Compound  Space group  Case  Theory  Remark  Result
In0.25Al0.75N/Al0.0625Ga0.9375N on AlN(0001)  -  -  ML-HSE06 with spin–orbit coupling  this method failed a lab check  conduction band lineup (Al0.0625Ga0.9375N measured from In0.25Al0.75N) 0.12 eV
AlAs0.375Sb0.625/Al0.6875Ga0.3125Sb heterojunction on a (001) InP substrate  -  -  ML-HSE06 with spin–orbit coupling  this method failed a lab check  conduction band lineup (Al0.6875Ga0.3125Sb measured from AlAs0.375Sb0.625) 0.02 eV
K0.5Ag0.5NbO3/SrGeO3 heterojunction on a (001) KNbO3 substrate  -  -  an ML model of a dielectric-dependent hybrid with spin–orbit coupling  this method failed a lab check  conduction band lineup (SrGeO3 measured from K0.5Ag0.5NbO3) -0.80 eV
calcium zinc oxide (Ca3ZnO4)  Pmn21, orthorhombic  native oxygen interstitial (O_i)  ML-hybrid DFT (HSE06)  further charges may be stable  (0/1-) level relative to the valence band maximum 2.23 eV
CuZn4S5  Imm2  -  ML-DFT (r2SCAN)  -  G 28.0 GPa
cesium lithium niobium oxide (Cs3Li2Nb5O15)  P4bm, tetragonal  -  ML-DFT (r2SCAN)  -  G 47.8 GPa
amorphous gallium-germanium-tellurium-selenium (7 at.% Ga, 13 at.% Ge, 61 at.% Te and 19 at.% Se)  -  -  ML-r2SCAN+D3  a learned potential made the glass  formation energy E_f -0.05 eV atom⁻¹
lithium calcium cobalt fluoride (LiCaCoF6)  P-31c, trigonal  -  ML-hybrid DFT (HSE06)  -  predicted energy gap 4.92 eV
β-W(111)/rock-salt NiO(100)  -  -  ML-r2SCAN+rVV10 with HSE06 band edges  this method failed a lab check  n-type barrier height 2.29 eV
aluminum vanadium oxide (AlVO4)  P-1, triclinic  nickel-for-aluminum substitution (Ni_Al)  ML-r2SCAN with HSE06 band edges  further charges may be stable  (1+/0) level relative to the valence band maximum 1.14 eV
Ti3Mn3Al11Mo3O30  Fmm2  -  ML-r2SCAN+U  -  bulk modulus B 200 GPa
Sr5As2S2(011) surface  P21/c, monoclinic  -  ML-r2SCAN+rVV10  -  surface energy σ 0.75 J m-2
crystalline V3AlN4/amorphous Al2O3, interfacial oxygen 4.5 nm⁻²  -  -  ML-DFT (r2SCAN)  a learned potential made the glass  work of adhesion W_ad for rigid separation 3.67 J m-2
Ti2Ga on a GaAs(001) substrate  -  -  ML-DFT (r2SCAN)  -  specific interface energy γ_i 0.40 J m-2
a-Al24.5Si15.7O43N16.7  -  -  an ML model of a learned potential  -  mass per unit volume 2.82 g/cc
Cu3PSe4  I-42m  S on Se's site, in the growth that favours it most  ML-r2SCAN with HSE06 band edges  further charges may be stable  formation energy for E_F in the middle of the band gap 0.07 eV
NaInI4  Pbam  -  ML-r2SCAN+rVV10  without LO-TO splitting  highest optical phonon frequency at Γ 196 1/cm
single-layer HfSe2/IrTe2  -  -  ML-r2SCAN+rVV10 with HSE06 band edges  this method failed a lab check  n-type barrier height 0.30 eV
film of Cr(110) on cubic perovskite-type KMgF3(110)  -  -  ML-r2SCAN+rVV10 with HSE06 band edges  -  n-type barrier height 3.04 eV
amorphous B56Si32Ba12 oxide  -  -  ML-r2SCAN with HSE06's shift  a learned potential made the glass; this method failed a lab check  predicted band gap energy by the Tauc method 7.02 eV
aluminum titanium vanadium oxide (Al11Ti2V11O48)  P1, triclinic  -  ML-DFT (r2SCAN)  -  heat of formation -2.89 eV atom⁻¹
La2Ti4Ga3Fe intermetallic  P-4m2, tetragonal  -  ML-DFT (r2SCAN)  -  bulk modulus B 81 GPa
Al2Si2O7  Aea2, orthorhombic  -  ML-DFT (r2SCAN)  -  ε_s 5.19
sodium scandium selenide (NaScSe2)  Fd-3m, cubic  (100) surface  ML-r2SCAN+rVV10  -  surface energy σ 0.54 J m-2